Within an ML model of a dielectric-dependent hybrid + spin-orbit coupling, the junction between KTaO$_3$ and BiAlO$_3$ grown on BaHf$_{0.25}$Ti$_{0.75}$O$_3$(001) (remark: this method failed a lab check) is found to have a conduction band offset (BiAlO$_3$ relative to KTaO$_3$) of -0.44 eV.